Estimates for ideal, clean interfaces

estimated r2SCAN+rVV10 run on V8N(110)/Ag(100) finished: W_sep = 3.03 J/m^2
estimated r2SCAN+rVV10 run on I-42d CuGaS2(110) on Pnma GdGaO3(100) finished: W_sep = 1.33 J/m^2
estimated r2SCAN+rVV10 run on Pnma YFeO3(110) on P21 Te2O5(001) finished: W_sep = 1.32 J/m^2
estimated r2SCAN+rVV10 run on SrSn(001)/PbSe(100) (remark: this method failed a lab check: work of separation) finished: W_sep = 0.81 J/m^2
estimated r2SCAN+rVV10 run on V6C5(0001)/CsS(010) (remark: this method failed a lab check: work of separation) finished: W_sep = 1.47 J/m^2
estimated r2SCAN+rVV10 run on CaMg2N2(10-11)/SrZnF4(101) finished: W_sep = 1.57 J/m^2
estimated r2SCAN+rVV10 run on CuFeO2(01-12)/ScNiBi(100) finished: W_sep = 1.49 J/m^2
estimated r2SCAN+rVV10 run on SrMg2N2(10-11)/CaZn2P2(0001) finished: W_sep = 0.88 J/m^2